Estimates, from a fitted model

For each compound: ML-estimated Debye temperature θ_D [K]; ML-estimated heat of formation [eV/atom]
BaBi3Pt 150 -0.62
Gd3Ag11SnS12 193 -0.79
Cr0.2Ti0.8 340 0.02
LaCrSn3 189 -0.46
YCr6C6 684 -0.21
Mg3MoNi2 (#227) 384 -0.09
Zn2Cr3(PO)2 397 -1.10
Er4RhAu 178 -0.69
Lu0.82Sc0.18MnSi (#62) 357 -0.63
LaCr2CN2 477 -0.76
Al0.26In0.75Co0.495Ni0.495 328 -0.24
DyBiSSeO 212 -1.81
LaGeNi2As 326 -0.82
Ba2CuRh2S6 255 -1.16
Au0.54In0.46 153 -0.22
YGa1.74Fe0.26 339 -0.62
Dy2FeO4 377 -3.18
Ga20SiMo4 282 -0.15
Fe3Ir 354 -0.07
BaCuGe 213 -0.45
Ba2InCr0.21S0.79O6 347 -2.50
BaGaNi 175 -0.37
ZrP1.3S0.7 444 -1.38
Ag5Zn0.3Pb1.7O6 187 -0.54
Na9SrAgAs4 278 -0.59
ScTiNb 290 -0.05
YP4.95As0.05 405 -0.64
Pr0.3Ce0.7Sb 215 -1.29
Cs2V2Sb2O 162 -0.94
Zr0.8Ti0.2Sb1.4O0.5 307 -1.29
Pb1.44Bi0.56Pd 155 -0.26
In0.16Zn7.84Cu5 405 -0.13